Neither calculated nor measured, every value below is a machine-learned model's estimate of what the named method would find. Some random noise has been added.

Note on an overlayer of Pb(111) on Si-ended RuSi(111) (caesium chloride structure) with 8.8 atoms/nm² of Mg at the buried interface (remark: this method has passed no lab check, and failed one on pairs that react): relaxed separation work (lower of the values for leaving the impurity on the film or on the substrate) with ML-predicted r2SCAN+rVV10 is 1.5 J/m².
The ML-predicted r2SCAN result for the relaxed work of separation of the Ag(001)/Al-ended Ti2AlC(0001) (211 MAX structure) boundary decorated with a sheet density of 1.2e15 Cl atoms per cm² (remark: not checked against measurements) is 0.31 J/m².
Based on ML-predicted r2SCAN+rVV10, the relaxed work of separation for the Ca(001)/WC-ended W2C(110) (ζ-Fe2N structure) interface with 4.2 atoms of S per square nanometre (remark: this method has passed no lab check, and failed one on pairs that react) is estimated at 2.6 J/m².
Result for the AgMg(110)/In2O3(110) (bixbyite structure) junction incorporating 7.6 atoms/nm² of Ti (remark: not checked against measurements), ML-predicted r2SCAN level, work of separation (relaxed separated slabs minus the joined interface, per unit area, with the impurity on its preferred side): about 0.9 J/m².
This section concerns the Cd(0001)/B-ended aluminium diboride-type NbB2(0001) boundary decorated with H at a dose of 8.6e14 cm^-2 (remark: this method has passed no lab check, and failed one on pairs that react), whose relaxed adhesion energy (work per area to split the interface, minimized over which surface keeps the impurity) in ML-predicted r2SCAN+rVV10 is about 0.6 J/m2.
In ML-predicted r2SCAN, the relaxed work of separation associated with Cu(111) on HfN(001) (rock salt structure) with 2.9e14 atoms/cm² of S where the two meet (remark: not checked against measurements) is 1.2 J/m².
The ML-predicted r2SCAN result for the work of separation of the Pb(111)/AlPO4(10-12) (berlinite structure) interface after the addition of 8.1e14 B atoms per square centimetre (remark: not checked against measurements) is 0.0 J/m².
As for Cu(111) on MgB2(10-11) (aluminium diboride structure) with Mn at 1/2 monolayer coverage where the two meet (remark: this method has passed no lab check, and failed one on pairs that react), the impurity-modified work of separation with ML-predicted r2SCAN+rVV10 comes out at about 3.1 J/m².
The entry for the Pb(001)/C40-type TaSi2(11-21) stack with 5.2 F atoms per square nanometre between the layers (remark: this method has passed no lab check, and failed one on pairs that react) records the ML-predicted r2SCAN+rVV10 film-substrate work of separation (including relaxation, with the impurity remaining on the surface where it is more stable) as about 0.9 J/m².
With ML-predicted r2SCAN+rVV10, the work of separation after relaxation for the Cu(001)/CaF2(111) (fluorite structure) boundary decorated with 1.3e15 O atoms per square centimetre (remark: this method failed a lab check: a work of adhesion's change between two substrates) is 0.4 J/m2.
Within the ML-predicted r2SCAN approximation, the relaxed separation work (lower of the values for leaving the impurity on the film or on the substrate) for a film of Cd(0001) on lithium niobate-type LiNbO3(11-20) with B at 3.7 atoms per nm² at the interface (remark: not checked against measurements) takes the value 0.2 J/m2.
Going by ML-predicted r2SCAN+rVV10, the interfacial work of separation (both surfaces relaxed, impurity retained by the one that binds it more strongly) for Cu(111) bonded to Ti2N(111) (anti-rutile structure) with H at an areal density of 6.2 nm^-2 in between (remark: this method has passed no lab check, and failed one on pairs that react) should be 2.2 J/m2.
In ML-predicted r2SCAN+rVV10, the relaxed separation work (lower of the values for leaving the impurity on the film or on the substrate) associated with the Rh(001)/spinel-type ZnGa2O4(001) interface after the addition of a sheet density of 1.3e15 S atoms per cm² (remark: this method failed a lab check: a work of adhesion's change between two substrates) is 0.7 J/m².
If ML-predicted r2SCAN+rVV10 is used for a film of Ir(001) on Y2O3(110) (bixbyite structure) with 2.5e14 S atoms per square centimetre at the interface (remark: this method failed a lab check: a work of adhesion's change between two substrates), the resulting interfacial work of separation is 1.6 J/m².
The ML-predicted r2SCAN+rVV10 data give the separation energy per unit area (after relaxation, impurity kept on the side that minimizes the energy) for Cr(110) in contact with orthorhombic perovskite-type LaScO3(100) across an interface containing 1.2e15 atoms/cm² of C (remark: this method failed a lab check: a work of adhesion's change between two substrates) as 1.2 J/m2.
Checked the ML-predicted r2SCAN+rVV10 relaxed separation energy per unit area for the Pt(001)/Pd-ended PdCoO2(0001) (delafossite structure) stack with a sheet density of 4.9e14 Cl atoms per cm² between the layers (remark: this method has passed no lab check, and failed one on pairs that react) and got 1.09 J/m².
This section concerns Ag(111) on rutile-type IrO2(110) with 0.94 ML of O between them (remark: this method has passed no lab check, and failed one on pairs that react), whose interfacial work of separation (both surfaces relaxed, impurity retained by the one that binds it more strongly) in ML-predicted r2SCAN+rVV10 is about 1.75 J/m².
The relaxed work of separation (impurity left on the energetically preferred surface) for CuZn(110) on MgO(110) (rock salt structure) with N at a coverage of 0.58 ML where the two meet (remark: this method failed a lab check: a work of adhesion's change between two substrates), according to ML-predicted r2SCAN+rVV10, is 1.27 J/m².
